Approximate values from a learned model for possibly hypothetical materials (not first-principles results).

According to ML-r²SCAN+rVV10 with HSE06 band edges, the Bi(0001)/ML MoTe2 contact (remark: this method failed a lab check) has an electron barrier height of 0.30 eV.

At the ML-HSE06 level, TiPdCl6 (space group No. 137) shows a predicted band-gap energy of 2.46 eV.

At the ML-HSE06 level, InRbS (space group No. 62) shows a predicted band-gap energy of 1.31 eV.

At the ML-r2SCAN level, Ag5Te4 (space group No. 87) shows an average linear thermal expansivity at T = 300 K of 20.0 ppm/°C.

At the ML-r²SCAN+rVV10 level, the (210) surface of RbZrTiGa3S9 (space group P4122) shows a surface energy γ of 0.50 J m⁻².

At the ML-r2SCAN level, Ir5ZnNb3Ta4Ca (space group No. 119) shows a plasma energy of 3.14 eV.

At the ML-r2SCAN level, Cu21In9Al2Sc (space group No. 186) shows a predicted band-gap energy of 0.00 eV.

At the ML-r²SCAN+rVV10 level, a dilute V solute in Sb (space group R-3m) shows an enthalpy of solution from the pure element of 1.04 eV.